Crystal, Space group, Case, Theory, Valence band maximum below the vacuum level [eV]
Cs₂InSb₂, #63, (010) surface plane, ML-r²SCAN+rVV10, 2.38
Na₂BO₂(OH), #62, (100) surface plane, ML-r²SCAN, 4.86